Estimates only: a machine-learned model predicted what each named method would give, and no value below is a calculation or measurement. Some random noise has been added.

Modelling Ni (111) on Ga2O3 (0001) (corundum structure) with P impurities at 4.7e14 cm⁻² trapped beneath the film (remark: not checked against measurements) with estimated r²SCAN, one finds that the work of separation after relaxation is about 1.14 J/m^2.
With exchange and correlation described by estimated r²SCAN, the relaxed work of separation (impurity left on the energetically preferred surface) for Pd2Si (10-11) (Fe2P structure) coated with W (110), with 3.5 atoms of Cl per square nanometre at the boundary (remark: not checked against measurements) is 1.2 J/m^2.
Within estimated r²SCAN+rVV10, the relaxed adhesion energy (work per area to split the interface, minimized over which surface keeps the impurity) for HfO2 (-111) (baddeleyite structure) covered first with B at an areal density of 5.7 nm^-2 and then with Cu (001) (remark: this method failed a lab check: a work of adhesion's change between two substrates) comes to 1.1 J/m^2.
Estimated r²SCAN predicts the work of separation (relaxed, with the impurity staying on whichever surface gives the lower energy) for RuAl (110) deposited over Al impurities at 8.4e14 cm⁻² on CaF2 (110) (fluorite structure) (remark: not checked against measurements) to be about 0.7 J/m^2.
In the estimated r²SCAN+rVV10 description of an overlayer of Na (110) on N-ended TaN (11-21) (ε-TaN structure) with an amount of S equivalent to 1.62 ML at the buried interface (remark: this method has passed no lab check, and failed one on pairs that react), the separation energy per unit area (after relaxation, impurity kept on the side that minimizes the energy) is 1.02 J/m^2.
For the work of separation after relaxation of Pd (001) on PdCoO2 (01-12) (delafossite structure) with 7.3 atoms/nm² of B trapped beneath the film (remark: this method has passed no lab check, and failed one on pairs that react), estimated r²SCAN+rVV10 yields 2.1 J/m^2.
We consider the W (110)-on-Mo-ended Mo2B (001) (CuAl2 structure) interface carrying 9.8 C atoms per square nanometre (remark: this method has passed no lab check, and failed one on pairs that react), for which the estimated r²SCAN+rVV10 relaxed film-substrate work of separation is about 5.7 J/m^2.
Our estimated r²SCAN estimate of the relaxed work of separation (cost per unit area of detaching the film, with the impurity on the more favourable face) for the Cd (0001)/LiNbO3 (11-20) (lithium niobate structure) interface with an amount of F equivalent to 0.64 ML (remark: not checked against measurements) is about 1.2 J/m^2.
At the estimated r²SCAN+rVV10 level, the work of separation after relaxation for Ru (0001) in contact with B-ended VB2 (0001) (aluminium diboride structure) across an interface containing an amount of O equivalent to 0.56 ML (remark: this method has passed no lab check, and failed one on pairs that react) is about 1.5 J/m^2.
Applied to the Bi (0001)/Ta-ended Ta2AlC (0001) (211 MAX structure) interface with 4.9 atoms/nm² of N (remark: this method has passed no lab check, and failed one on pairs that react), estimated r²SCAN+rVV10 gives the relaxed work of adhesion as 1.0 J/m^2.
Based on estimated r²SCAN, the relaxed film-substrate work of separation for the interface between Mo (110) and PtSi (111) (MnP structure) containing Cl at a coverage of 2/3 ML (remark: not checked against measurements) is estimated at 0.1 J/m^2.
At the estimated r²SCAN level, the relaxed separation work (lower of the values for leaving the impurity on the film or on the substrate) for Al (001) in contact with ZrO2 (100) (polar orthorhombic hafnia structure) across an interface containing a sheet density of 7.8e14 S atoms per cm² (remark: not checked against measurements) is 0.74 J/m^2.
For the interface between Ag (001) and Ta2B (101) (CuAl2 structure) containing Zr at a coverage of 0.81 ML (remark: not checked against measurements), the estimated r²SCAN interfacial work of separation (both surfaces relaxed, impurity retained by the one that binds it more strongly) is 2.4 J/m^2.
At the estimated r²SCAN+rVV10 level, the relaxed work of separation (impurity left on the energetically preferred surface) for Ca (111) in contact with Al-ended Ti2AlC (0001) (211 MAX structure) across an interface containing P at 0.86 monolayer coverage (remark: this method has passed no lab check, and failed one on pairs that react) is about 1.62 J/m^2.
The estimated r²SCAN+rVV10 result for the relaxed adhesion energy (work per area to split the interface, minimized over which surface keeps the impurity) of the AgMg (110)/LaScO3 (100) (orthorhombic perovskite structure) stack with H impurities at 6.6e14 cm⁻² between the layers (remark: this method failed a lab check: a work of adhesion's change between two substrates) is 1.1 J/m^2.
Applied to the interface between Y (0001) and MoB (112) (α-MoB structure) containing 2.6e14 N atoms per square centimetre (remark: this method has passed no lab check, and failed one on pairs that react), estimated r²SCAN+rVV10 gives the work of separation (relaxed separated slabs minus the joined interface, per unit area, with the impurity on its preferred side) as about 3.0 J/m^2.
What does estimated r²SCAN give for the relaxed work of separation (impurity left on the energetically preferred surface) of the interface between Ir (111) and B-ended TiB2 (0001) (aluminium diboride structure) containing 12.6 atoms/nm² of F (remark: not checked against measurements)? about 0.4 J/m^2.
